Q: What does ML-HSE06 hybrid DFT give for rhombohedral Li₄AuI₅ (lithium gold iodide) (R3m)?
A: The predicted energy gap is 1.87 eV.

Task: estimate the ML-HSE06 hybrid DFT result for monoclinic Ba₃La₄Te₈ (barium lanthanum telluride) (C2/m).
Answer: predicted energy gap 0.00 eV